Machine-learning estimates, not calculations

| compound | symmetry | case | functional | result |
|---|---|---|---|---|
| beta-Ga2O3 | - | complex formed by Na substituting for Ga and Zr substituting for Ga | ML-predicted DFT-HSE06 | binding energy (positive if they attract) (Na_Ga(0) + Zr_Ga(+1) → Na_Ga–Zr_Ga(+1)) 0.29 eV |
| 4H-SiC | P6_3mc | complex formed by F substituting for C and Sb substituting for Si | ML-estimated DFT-HSE06 | binding energy (positive if they attract) (F_C(-1) + Sb_Si(+1) → F_C–Sb_Si(0)) 2.35 eV |
| wurtzite BeO | - | complex formed by Cd substituting for Be and Li substituting for Be | ML-predicted DFT-HSE06 | binding energy (positive if they attract) (Cd_Be(0) + Li_Be(-1) → Cd_Be–Li_Be(-1)) -0.01 eV |
| c-BN | - | complex formed by Nb substituting for B and a Cl interstitial defect | ML-estimated DFT-HSE06 | binding energy (positive if they attract) (Nb_B(0) + Cl_i(0) → Nb_B–Cl_i(0)) 2.06 eV |